Machine-learning estimates, not calculations

formula  symmetry  system  theory  remark  result
4H-SiC  P63mc  Si on C's site next to interstitial Cl  ML-DFT-HSE06  shallow levels aren't counted  charge-state transition level (3+/2+) referenced to the VBM 0.35 eV
bulk 2H-tungsten diselenide  P6_3/mmc, No. 194  Mo hopping between interstitial positions, neutral  estimated DFT-r2SCAN  -  migration barrier 1.51 eV
MgO  Fm-3m  Ag on Mg's site next to B on Mg's site  ML-predicted DFT-HSE06  -  complex binding energy (EF at the CBM, positive = bound) 0.35 eV
wurtzite aluminum nitride  P6_3mc, No. 186  Si–Ni complex (Si_Al–Ni_i)  estimated DFT-HSE06  shallow levels aren't counted  charge-state transition level (3+/2+) referenced to the VBM 0.44 eV
alpha-Al2O3  R-3c  Y on Al's site next to interstitial C  estimated DFT-HSE06  -  complex binding energy (Y_Al^0 + C_i^2+ -> (Y_Al–C_i)^2+, positive = bound) 0.5 eV
hafnia  Pca2_1, No. 29  W–W complex (W_Hf–W_Hf)  ML-DFT-HSE06  -  complex binding energy (neutral defects, positive = bound) 0.23 eV
IGZO  P2/m, No. 10  Be–Li complex (Be_Ga–Li_Zn), alloy with ordered site occupancy  ML-predicted DFT-HSE06  shallow levels aren't counted  charge-state transition level (+/0) under the CBM 2.63 eV
ZB indium phosphide  -  vacancy–O complex (V_In–O_i)  surrogate DFT-HSE06  -  complex binding energy (EF at midgap, positive = bound) 0.92 eV
m-zirconium dioxide  -  Ni–Si complex (Ni_Zr–Si_Zr)  ML-DFT-HSE06  -  complex binding energy (Ni_Zr^2- + Si_Zr^2- -> (Ni_Zr–Si_Zr)^4-, positive = bound) 0.03 eV
zircon-type ZrSiO4  I4_1/amd, No. 141  Re hopping between interstitial positions, +3 charge state  surrogate DFT-r2SCAN  -  migration barrier 1.17 eV
wurtzite beryllium oxide  P6_3mc, No. 186  Ga–Si complex (Ga_Be–Si_O)  ML-estimated DFT-HSE06  -  complex binding energy (Ga_Be^+ + Si_O^3+ -> (Ga_Be–Si_O)^4+, positive = bound) 0.12 eV
cubic yttria  Ia-3, No. 206  W–Zn complex (W_Y–Zn_Y)  estimated DFT-HSE06  -  complex binding energy (W_Y^- + Zn_Y^- -> (W_Y–Zn_Y)^2-, positive = bound) 0.53 eV